orthorhombic Y3Ni10Bi2Pd13Au2 (space group Pmm2) by ML-DFT (r2SCAN) → ε″(633 nm) 19.9